Crystal, Symmetry, Case, Method, Defect formation energy [eV]
PuNiGe₂, Cmcm, "neutral Ge monovacancy, Ge-rich", ML-DFT (r2SCAN), 1.70
Cu₂Mn₃Te₄, Pna2₁, "neutral Mn monovacancy, Mn-rich", ML-DFT (r2SCAN), 1.07
Sm3AlS6, Cmc21, "neutral Sm vacancy, Sm-rich", ML-r2SCAN+rVV10, 8.88
InAl₂P₃, Cc, "neutral Al monovacancy, Al-rich", ML-DFT (r2SCAN), 5.28